Surrogate-model predictions

4H-SiC (P63mc), interstitial C next to interstitial Co by estimated HSE06 => Eb ((C(i)–Co(i))[2+] formed from C(i)[1+] + Co(i)[1+], positive = bound) 0.65 eV
monoclinic HfO2 (P2_1/c, monoclinic), pair made of Ba replacing Hf and Co at an interstitial site by surrogate HSE06 => Eb ((Ba(Hf)–Co(i))[1+] formed from Ba(Hf)[1-] + Co(i)[2+], positive = bound) 1.65 eV
theta-Al2O3 (C2/m), F on O's site next to I on O's site by ML-predicted HSE06 => Eb ((F(O)–I(O))[3+] formed from F(O)[1+] + I(O)[2+], positive = bound) -0.52 eV
InGaZnO4 (P2/m, monoclinic), pair made of Mg replacing Ga and the O self-interstitial, an ordered alloy by estimated HSE06 => Eb (neutral pair from neutral constituents, positive = bound) 1.21 eV
wurtzite ZnO (P6_3mc, hexagonal), pair made of B replacing Zn and Sn replacing Zn by ML-HSE06 => Eb (Fermi level at the conduction band minimum, positive = bound) 0.43 eV
hexagonal GeO2, pair made of Sc replacing Ge and Ti replacing Ge by ML-HSE06 => Eb ((Sc(Ge)–Ti(Ge))[1+] formed from Sc(Ge)[1+] + Ti(Ge)[0], positive = bound) 0.56 eV
diamond cubic Si (Fd-3m, cubic), pair made of substitutional Se and Co at an interstitial site by ML-estimated HSE06 => Eb ((Se(Si)–Co(i))[2+] formed from Se(Si)[1+] + Co(i)[1+], positive = bound) -0.22 eV
bixbyite In2O3, pair made of Be replacing In and Zn replacing In by ML-HSE06 => Eb ((Be(In)–Zn(In))[2-] formed from Be(In)[1-] + Zn(In)[1-], positive = bound) -0.28 eV